Machine-learning estimates, not calculations

Ir(111) (Fm-3m)/Mo3B2(110) (P4/mbm) interface | ML-r2SCAN+rVV10 | W_sep 5.9 J/m²
F-43m SiC(100) on P42/nmc HgI2(001) | ML-r2SCAN+rVV10 | W_sep 1.9 J/m²